Predictions of a model fitted to DFT for possibly hypothetical materials:

Calculations on the (001) facet of yttrium nickel arsenide (YNi2As2) (P4/nmm) with ML-DFT (r2SCAN) yield an adsorption energy of COOH by r2SCAN of -1.77 eV.